Task: estimate the ML model of a learned potential result for amorphous Y-Al-Si-O (cation ratio Y:Al:Si = 38:33:29).
Answer: density (d) 3.7 g/cc

Task: estimate the ML model of a learned potential result for amorphous silicon-arsenic-tellurium (6 at.% Si, 18 at.% As and 76 at.% Te).
Answer: density (d) 5.4 g/cc

Task: estimate the ML model of a learned potential result for amorphous gallium-germanium-tellurium (22 at.% Ga, 29 at.% Ge and 49 at.% Te).
Answer: density (d) 5.2 g/cc

Task: estimate the ML model of a learned potential result for amorphous Ge27.6Y7.8O60.1N4.5.
Answer: density (d) 4.0 g/cc

Q: What does an ML model of a learned potential give for amorphous Mg65Si25Ti10 oxynitride with 7% N?
A: The density (d) is 3.0 g/cc.

Task: estimate the ML model of a learned potential result for amorphous Ta16Ge4S80.
Answer: density (d) 3.2 g/cc

Task: estimate the ML model of a learned potential result for amorphous Si23.9Ti11.8O50.2N14.1.
Answer: density (d) 2.9 g/cc

Task: estimate the ML model of a learned potential result for amorphous Si24.7Ta9.6O50.6N15.1.
Answer: density (d) 3.9 g/cc

Task: estimate the ML model of a learned potential result for amorphous Ga52Si48 oxynitride with 39% N.
Answer: density (d) 3.5 g/cc

Q: What does an ML model of a learned potential give for amorphous Si-La-Ta-O (cation ratio Si:La:Ta = 52:24:24)?
A: The density (d) is 4.6 g/cc.

Task: estimate the ML model of a learned potential result for amorphous Ta-doped SiO2 (15 cation % Ta).
Answer: density (d) 2.9 g/cc

Task: estimate the ML model of a learned potential result for amorphous silicon-antimony-selenium-sulfur (12 at.% Si, 26 at.% Sb, 13 at.% Se and 49 at.% S).
Answer: density (d) 3.4 g/cc

Q: What does an ML model of a learned potential give for amorphous Si-La-Al-Ta-O (cation ratio Si:La:Al:Ta = 39:32:23:6)?
A: The density (d) is 4.2 g/cc.

Q: What does an ML model of a learned potential give for amorphous Mg51Al35Si14 oxide?
A: The density (d) is 2.8 g/cc.

Task: estimate the ML model of a learned potential result for amorphous S82Sc11Mg7 oxynitride with 33% N.
Answer: density (d) 3.2 g/cc

Q: What does an ML model of a learned potential give for amorphous Y42Si33Al25 oxide?
A: The density (d) is 3.8 g/cc.

Task: estimate the ML model of a learned potential result for amorphous Mg-Al-Ta-Si-O (cation ratio Mg:Al:Ta:Si = 32:28:27:13).
Answer: density (d) 4.6 g/cc

Q: What does an ML model of a learned potential give for amorphous Si27.9Sr10.3O53.1N8.7?
A: The density (d) is 3.0 g/cc.

Q: What does an ML model of a learned potential give for amorphous Al-Mg-Si-O (cation ratio Al:Mg:Si = 56:34:10)?
A: The density (d) is 2.8 g/cc.

Task: estimate the ML model of a learned potential result for amorphous As32Ga31Si37.
Answer: density (d) 4.3 g/cc

Q: What does an ML model of a learned potential give for amorphous silicon-arsenic-tellurium-selenium (11 at.% Si, 30 at.% As, 41 at.% Te and 18 at.% Se)?
A: The density (d) is 4.6 g/cc.

Task: estimate the ML model of a learned potential result for amorphous Al47Si42La11 oxide.
Answer: density (d) 3.0 g/cc

Task: estimate the ML model of a learned potential result for amorphous Ta51Si43Y6 oxynitride with 21% N.
Answer: density (d) 5.3 g/cc

Task: estimate the ML model of a learned potential result for amorphous Ti/Y-doped Al2O3 (8 cation % Ti and 5 cation % Y).
Answer: density (d) 3.2 g/cc

Q: What does an ML model of a learned potential give for amorphous germanium-silicon-arsenic-sulfur (9 at.% Ge, 29 at.% Si, 21 at.% As and 41 at.% S)?
A: The density (d) is 2.6 g/cc.

Task: estimate the ML model of a learned potential result for amorphous silicon-antimony-tellurium-sulfur (11 at.% Si, 19 at.% Sb, 46 at.% Te and 24 at.% S).
Answer: density (d) 4.6 g/cc

Q: What does an ML model of a learned potential give for amorphous gallium-germanium-arsenic-tellurium (9 at.% Ga, 25 at.% Ge, 32 at.% As and 34 at.% Te)?
A: The density (d) is 5.1 g/cc.

Q: What does an ML model of a learned potential give for amorphous Ta41Ti37Y22 oxide?
A: The density (d) is 5.8 g/cc.

Q: What does an ML model of a learned potential give for amorphous Ge28As13Se12S47?
A: The density (d) is 3.2 g/cc.

Task: estimate the ML model of a learned potential result for amorphous La62Si38 oxynitride with 17% N.
Answer: density (d) 5.2 g/cc

Task: estimate the ML model of a learned potential result for amorphous B60Sb20Mg14Ti6 oxide.
Answer: density (d) 3.1 g/cc

Q: What does an ML model of a learned potential give for amorphous Si26.5Al5.7Sc3.6O58.4N5.8?
A: The density (d) is 2.5 g/cc.